Machine-learning estimates, not calculations

Compound	Theory	Interface separation energy [J m⁻²]
tetragonal Nb$_{5}$Ge$_{3}$(110) grown on trigonal Ti$_{2}$O(0001)	surrogate r2SCAN+rVV10	4.53